formula	space group	functional	interband ε2 (5 eV)
AuGa3Ge4	R3m, rhombohedral	ML-r2SCAN+rVV10	9.7
Ba2W7Ge	P-4m2, tetragonal	ML-r2SCAN meta-GGA	11.2
V3InAg3Rh	Pm-3	ML-r2SCAN meta-GGA	6.98
SrNi3Al3	P21/m	ML-r2SCAN meta-GGA	5.52
ZnPtAg2	I-4m2, tetragonal	ML-r2SCAN meta-GGA	4.99
Sc5CoRh4	P4/mmm, tetragonal	ML-r2SCAN meta-GGA	13.4
Mg3Zr	Pm-3m, cubic	ML-r2SCAN meta-GGA	5.65
Co3Ag18PdAu2	Cmm2, orthorhombic	ML-r2SCAN meta-GGA	4.23
Y4Cu2W2N5	C2/m, monoclinic	ML-r2SCAN meta-GGA	6.21
ZrTa2Si2C2	R-3m	ML-r2SCAN meta-GGA	11.2
SiAuZn6	R-3	ML-r2SCAN meta-GGA	4.02
Cu2ZnAl6	C2/m, monoclinic	ML-r2SCAN meta-GGA	3.21
Sr6MgTl5	Cmmm	ML-r2SCAN meta-GGA	3.61
Ti6Tl2In3Ag9Au9	Pmn2_1, orthorhombic	ML-r2SCAN meta-GGA	6.90
Pr3Pt8Ga3	Immm, orthorhombic	ML-r2SCAN meta-GGA	7.65
Ba2MgPt3Zn4	P-4m2	ML-r2SCAN meta-GGA	4.27
Sr7In3O2	R3c, rhombohedral	ML-r2SCAN meta-GGA	3.51
MoNi2ZnC	P4/mmm, tetragonal	ML-r2SCAN meta-GGA	9.5
Li3Ni4Ge2O3	P2_1/m, monoclinic	ML-r2SCAN meta-GGA	4.82
Nb3Ni4Ge	I4/mmm, tetragonal	ML-r2SCAN meta-GGA	10.8
Mn2CrSb	P4/nmm, tetragonal	ML-r2SCAN meta-GGA	9.4
Al6V9Sn3O4	Imm2, orthorhombic	ML-r2SCAN meta-GGA	9.9
AuZnBi	Cmcm, orthorhombic	ML-r2SCAN+rVV10	4.89
SrTiFe	P4/nmm, tetragonal	ML-r2SCAN meta-GGA	4.16